compound	space group	functional	remark	predicted least direct gap [eV]
hexagonal SnIn2PaCl8	P6_3mc	ML-HSE06 hybrid DFT	-	2.96
monoclinic Zn2Be11Se12	C2	ML-HSE06 hybrid DFT	-	3.18
orthorhombic Mg2ZnIn2GaAs3S3	Pmm2	ML-r2SCAN meta-GGA	-	1.12
Rb2LiNd(BO3)2	Pbcm	ML-r2SCAN meta-GGA	4f levels left out	4.89
monoclinic BiYO3	C2/c	ML-r2SCAN meta-GGA	-	3.59
monoclinic K3Pb2NbSe6	C2/m	ML-r²SCAN+rVV10	-	0.74
orthorhombic Rb2NiTiO4	Pca2_1	ML-r²SCAN+U	-	3.18
monoclinic AgThO(PO4)	C2/c	ML-HSE06 hybrid DFT	-	4.63
tetragonal MgSeO4	I4_1/a	ML-r2SCAN meta-GGA	-	3.93
cubic Tb3ScS6	Ia-3	ML-HSE06 hybrid DFT	4f levels left out	2.82
monoclinic Ca3Mg2Cu2As4	C2/m	ML-r²SCAN+rVV10	-	0.73
SrMn2F10	C2	ML-HSE06 hybrid DFT	-	4.44
Pb6LaO7Cl	C2/m	ML-HSE06 hybrid DFT	-	3.02
orthorhombic Sr3MnW3O13	Cmc2_1	ML-r²SCAN+U	-	2.17
RbAl(SeO3)2	Cc	ML-r2SCAN meta-GGA	-	4.81
rhombohedral MgIrO3	R-3	ML-r²SCAN+U	-	0.40
monoclinic CsZnSb2	C2/c	ML-r²SCAN+rVV10	-	0.66
tetragonal Ag2PdI8	I4/m	ML-HSE06 hybrid DFT	-	1.09
monoclinic RbPrTi2Pb6O14	P2_1/m	ML-r2SCAN meta-GGA	4f levels left out	1.72
orthorhombic Sr2GeO3(O2)	P2_12_12_1	ML-HSE06 hybrid DFT	-	5.22
triclinic Cs2Hg2SnSi11Sb10P2	P-1	ML-HSE06 hybrid DFT	-	1.22
monoclinic Bi3LaSe6	P2_1	ML-r2SCAN meta-GGA	-	1.30
C16H14MnN8	P21/c	ML-r²SCAN+rVV10	-	1.97
orthorhombic BaCrF5	P2_12_12_1	ML-HSE06 hybrid DFT	-	5.94
tetragonal Na4Li10Fe2WO13	I-4	ML-r²SCAN+U	-	3.39
LaMnW2O8	P21/c	ML-HSE06 hybrid DFT	-	1.89
hexagonal CaPuTiV3O11	P-6	ML-HSE06 hybrid DFT	-	2.13
orthorhombic CsNb(CO3)2	I2_12_12_1	ML-HSE06 hybrid DFT	-	4.36
MgS(CO3)2	P-1	ML-r²SCAN+U	-	4.83
orthorhombic TiZr2O6	Pbcn	ML-r²SCAN+U	-	3.88
Cs5NpSeCl4O6	P-1	ML-r²SCAN+rVV10	-	1.35
tetragonal FePSbO6	P4_2nm	ML-HSE06 hybrid DFT	-	1.64